Estimated by a model fitted to DFT

Within estimated HSE06, Si on O's site next to interstitial F in monoclinic HfO2 [P21/c] (remark: shallow levels aren't counted) is found to have a (+/0) donor level above the valence band of 3.27 eV.
Within ML-estimated HSE06, the S_O–Al_O complex in alpha-Al2O3 [R-3c] is found to have a binding energy Eb for (Al_O–S_O)⁺ formed from Al_O⁺ + S_O⁰ (positive means attraction) of 1.34 eV.
Within surrogate HSE06, the Li_i–W_Zn complex in ZnSe is found to have a binding energy Eb for (W_Zn–Li_i)⁰ formed from W_Zn⁻ + Li_i⁺ (positive means attraction) of 0.66 eV.
Ca on In's site next to K on Zn's site in InGaZnO4 [P2/m] (an ordered alloy) was studied in ML-HSE06, where its binding energy Eb for (Ca_In–K_Zn)⁺ formed from Ca_In⁰ + K_Zn⁺ (positive means attraction) equals 0.48 eV.
Within ML-r2SCAN, Bi_i migration in SiO2 [P3221] (α-quartz, q = +5) is found to have a migration barrier of 1.27 eV.
Within ML-predicted r2SCAN, vacancy-mediated Nb diffusion on the Si sublattice in SiC [F-43m] (3C, q = +4) is found to have a migration barrier of 5.15 eV.
Within ML-estimated HSE06, the V_Ga–Li_In complex in CuAu-I ordered In0.5Ga0.5As (modeled as an ordered alloy) is found to have a binding energy Eb for (Li_In–V_Ga)⁰ formed from Li_In⁰ + V_Ga⁻ + h⁺ (positive means attraction) of 0.92 eV.
The Li_i–B_Si complex in zinc-blende Si0.5Ge0.5 (modeled as an ordered alloy) was studied in ML-HSE06, where its binding energy Eb for EF = Ev + Eg/2 (positive means attraction) equals 0.36 eV.
Within estimated HSE06, the Na_i–Ge_La complex in hexagonal La2O3 is found to have a binding energy Eb for EF = Ev + Eg/2 (positive means attraction) of 0.41 eV.
Pd migration by the interstitial mechanism in HfSiO4 [I41/amd] (zircon-type, charge +3) was studied in ML-estimated r2SCAN, where its migration barrier equals 0.88 eV.
Y migration by the interstitial mechanism in GaN [P63mc] (wurtzite, charge +3) was studied in ML-predicted HSE06, where its migration barrier equals 1.68 eV.
Within ML-HSE06, C on B's site next to interstitial Cl in BN [F-43m] is found to have a binding energy Eb for neutral pair from neutral constituents (positive means attraction) of 3.12 eV.